Pd(100) contact to single-layer WSSe (S side down) by ML-r2SCAN+rVV10 -> unrelaxed work of separation 1.50 J/m²
monolayer HfSe2 on Bi(0001) by ML-r2SCAN+rVV10 -> unrelaxed work of separation 0.29 J/m²
As(0001) contact to single-layer SnSe by ML-r2SCAN+rVV10 -> unrelaxed work of separation 0.37 J/m²
ZrSiSe contact to single-layer HfS2 by ML-r2SCAN+rVV10 -> unrelaxed work of separation 0.25 J/m²
Pb(111) contact to single-layer antimonene by ML-r2SCAN+rVV10 -> unrelaxed work of separation 0.42 J/m²
Zn(0001) contact to single-layer HfS2 by ML-r2SCAN+rVV10 -> unrelaxed work of separation 0.47 J/m²
Pd(110) contact to single-layer MoTe2 by ML-r2SCAN+rVV10 -> unrelaxed work of separation 1.70 J/m²
Ca2N contact to single-layer arsenene by ML-r2SCAN+rVV10 -> unrelaxed work of separation 1.72 J/m²
Mo(110) contact to single-layer SnSe by ML-r2SCAN+rVV10 -> unrelaxed work of separation 3.83 J/m²
Cu(100) contact to single-layer GaS by ML-r2SCAN+rVV10 -> unrelaxed work of separation 0.71 J/m²
Cr(100) contact to single-layer SnO by ML-r2SCAN+rVV10 -> unrelaxed work of separation 2.53 J/m²
monolayer GeSe on TiTe2 by ML-r2SCAN+rVV10 -> unrelaxed work of separation 0.33 J/m²
HfSiS contact to single-layer MoSSe (S side down) by ML-r2SCAN+rVV10 -> unrelaxed work of separation 0.30 J/m²
Cu3Au(111) contact to single-layer SnS2 by ML-r2SCAN+rVV10 -> unrelaxed work of separation 1.33 J/m²
TaN(100) contact to single-layer BiOCl by ML-r2SCAN+rVV10 -> unrelaxed work of separation 1.20 J/m²
monolayer GeSe on Sb(0001) by ML-r2SCAN+rVV10 -> unrelaxed work of separation 0.36 J/m²
monolayer InSe on TiSe2 by ML-r2SCAN+rVV10 -> unrelaxed work of separation 0.24 J/m²
Pd(111) contact to single-layer PdSe2 by ML-r2SCAN+rVV10 -> unrelaxed work of separation 1.81 J/m²
monolayer PtTe2 on NiAl(110) by ML-r2SCAN+rVV10 -> unrelaxed work of separation 1.08 J/m²
Ti(10-11) contact to single-layer MoSe2 by ML-r2SCAN+rVV10 -> unrelaxed work of separation 2.52 J/m²
Co(10-10) contact to single-layer MoS2 by ML-r2SCAN+rVV10 -> unrelaxed work of separation 1.35 J/m²
TiC(100) contact to single-layer Bi2Se3 by ML-r2SCAN+rVV10 -> unrelaxed work of separation 0.43 J/m²
Pd(111) contact to single-layer α-In2Se3 (tetrahedral In down) by ML-r2SCAN+rVV10 -> unrelaxed work of separation 1.19 J/m²
Bi(0001) contact to single-layer SnS2 by ML-r2SCAN+rVV10 -> unrelaxed work of separation 0.32 J/m²